# Learned estimates of DFT results for possibly hypothetical materials

LaCaPO (P4/nmm), at 300 K | ML-r²SCAN | anharmonic phonon linewidth as a percentage of phonon frequency (weighted by heat capacity): 2.4
Cs2Hf7O15 (C2/m), at 300 K | ML-r²SCAN | anharmonic phonon linewidth as a percentage of phonon frequency (weighted by heat capacity): 1.8